Crystal & Space group & System & Theory & Remark & Result \\
\hline
orthorhombic Ru5Si3 (110)/trigonal silicon nitride (10-10) Schottky contact & - & - & ML-r2SCAN+rVV10 with HSE06 band edges & this method failed a lab check & n-type Schottky barrier 4.15 eV \\
a-Hf-Zn-La-Ba-O (cation ratio Hf:Zn:La:Ba = 45:24:23:8) & - & - & ML-r2SCAN with HSE06's shift & a learned potential made the glass; this method failed a lab check & predicted optical gap E_opt from Tauc extrapolation 5.00 eV \\
Zr4P3 & C2/m & neutral P vacancy, P-rich & ML-DFT-r2SCAN & - & formation energy E_f 3.90 eV \\
NpCrGe3Cl3O7 & C2/c & - & ML-r2SCAN+rVV10 & - & shear elastic modulus 19.9 GPa \\
Mg12BeS13 & R3 & - & ML-DFT-r2SCAN & - & electronic contribution to the dielectric constant from r2SCAN 3.93 \\
Ti & P6_3/mmc & dilute Rh impurity & ML-DFT-r2SCAN & - & solution energy relative to the elemental solute -0.89 eV \\
cubic rubidium bromide (100)/tetragonal tungsten disilicide (001) & - & - & ML-r2SCAN+rVV10 & this method failed a lab check & work of separation 0.32 J/m^2 \\
cubic rubidium telluride (111)/hexagonal tungsten diselenide (0001) interface & - & - & ML-r2SCAN+rVV10 with HSE06 band edges & - & VBO (Rb2Te relative to WSe2) 0.76 eV \\
GaAs0.0625Sb0.9375/In0.875Al0.125As on In0.1875Al0.8125As(001) & - & - & ML-HSE06+SOC & this method failed a lab check & VBO (GaAs0.0625Sb0.9375 relative to In0.875Al0.125As) 0.82 eV \\
junction between β-Lu0.75Y0.5Ga0.75O3 and β-Ga2O3 on a (001) β-In0.25Ga1.75O3 substrate & - & - & an ML model of a dielectric-dependent hybrid+SOC & this method failed a lab check & VBO (β-Lu0.75Y0.5Ga0.75O3 relative to β-Ga2O3) 0.20 eV \\
silicon channel with a Ga0.7Dy0.3O1.5 dielectric & - & - & ML-r2SCAN with hybrid band edges & a learned potential made the glass; this method failed a lab check; 4f levels left out & conduction band offset (Ga0.7Dy0.3O1.5 relative to Si) 0.20 eV \\
pentatungsten trisilicide contact on silicon (001), with interfacial Er & - & - & ML-r2SCAN with HSE06 band edges & this method failed a lab check; 4f levels left out & n-type Schottky barrier 0.36 eV \\
NbPd2 & Immm & - & ML-DFT-r2SCAN & - & free-carrier plasma frequency 6.02 eV \\
K2Ag2SnTe4 & P2/c & (001) surface plane & ML-r2SCAN+rVV10 & - & surface energy 0.31 J/m^2 \\
FeCo2Ga contact on c-BN (001) & - & - & ML-DFT-r2SCAN & - & interface energy E_int 4.91 J/m^2 \\
Ba2SrHf3Sn3O15 & R3m & - & ML-DFT-HSE06 & - & electronic contribution to the dielectric constant 3.89 \\
ZnMgCd & P-62m & (10-11) surface & ML-DFT-r2SCAN & - & surface energy 0.75 J/m^2 \\
VTiN2 & P4/mmm & neutral N vacancy, N-rich & ML-DFT-r2SCAN & - & formation energy E_f 2.32 eV \\
junction between β-Al1.25In0.25Ga0.5O3 and β-Al0.75In0.5Ga0.75O3 on a (001) β-Ga2O3 substrate & - & - & an ML model of a dielectric-dependent hybrid+SOC & this method failed a lab check & VBO (β-Al1.25In0.25Ga0.5O3 relative to β-Al0.75In0.5Ga0.75O3) -0.34 eV \\
C10H10N2LiO4PS2 & P-1 & - & ML-r2SCAN+rVV10 & - & effective mass of electrons 6.1 m_0 \\
La3MoO6 & P2_1 & absolute temperature 300 K & ML-DFT-r2SCAN & - & isotopically pure lattice thermal conductivity 3.4 W/(m K) \\
Pd2CuAu2 & C2/m & - & ML-DFT-r2SCAN & - & predicted band gap Eg 0.00 eV \\
C16Cl10F2O3 & P-1 & - & ML-r2SCAN+rVV10 & - & effective mass of electrons 5.8 m_0 \\
MnFeNbO4F2 & Pm & - & ML-r2SCAN+U & - & bulk elastic modulus 137 GPa \\
4H-SiC channel with a CuO0.73N0.18 dielectric & - & - & ML-r2SCAN with hybrid band edges & a learned potential made the glass; this method failed a lab check & conduction band offset (Cu1O0.73N0.18 relative to 4H-SiC) -0.42 eV \\
Li3TlAs2 & P-3m1 & - & ML-DFT-r2SCAN & - & formation energy -0.53 eV atom⁻¹ \\
Sc3B4 & Immm & single B ↔ Sc site swap, charge: 0 & ML-DFT-r2SCAN & - & energy cost of swapping two nearby atoms 7.12 eV \\
Ge2Sb4Pt3 & P-3m1 & - & ML-r2SCAN+D4 & - & bulk elastic modulus 98 GPa \\
La2Pt2In & P4/mbm & (100) surface plane & ML-DFT-r2SCAN & - & surface energy 1.05 J/m^2 \\
cobalt containing dissolved silicon at 900 kelvin & - & - & ML-DFT-r2SCAN & - & segregation free energy at grain boundaries (ΔF_seg) -0.28 eV \\
LaRh3Pd2 & P6/mmm & (21-31) surface plane & ML-DFT-r2SCAN & - & WF 4.15 eV \\
Fm-3m LuS(100) on R-3m CdCN2(01-12) & - & - & ML-r2SCAN+rVV10 with HSE06 band edges & this method failed a lab check & n-type Schottky barrier 0.97 eV \\